Estimates for ideal, clean interfaces

hexagonal Ru(10-10) grown on tetragonal PbTiO3(100) by ML-estimated r2SCAN+rVV10 (remark: this method failed a lab check: work of separation) -> work of separation 2.14 J/m²
Pnma SrHfO3(010) on Cmc21 SrBi2Ta2O9(100) by ML-estimated r2SCAN+rVV10 -> work of separation 1.96 J/m²